Calculated results with some random noise added

1. MgO (Fm-3m), nearest-neighbour pair of a single Al atom replacing Mg and a single O vacancy: approximate HSE06 binding energy (positive if they attract) (between neutral defects) 0.29 eV